Estimates, from a fitted model

# ML-estimated Debye temperature [K]; ML-estimated Hill shear modulus [GPa]; ML-estimated polycrystalline Young's modulus [gigapascals]; ML-estimated energy of formation [eV per atom]
Ca6CoBi2, 224 21 52 -0.59
OsSiS4, 277 33 80 -0.62
Sr8In18.07Si27.93, 290 32 80 -0.20
IrC2, 425 120 300 0.34
TaPdSe5, 184 18 46 -0.56
Sr2H6Pt, 316 30 72 -0.59
YbP2Ir2, 259 58 160 -1.0
Sc2GaC0.56O0.44, 484 74 180 -1.3
Au0.4Pd0.6Te2, 187 24 64 -0.21
S2Sm, 315 44 110 -2.0
MgFe4As12, 412 77 180 -0.26
RhW3, 326 120 340 0.00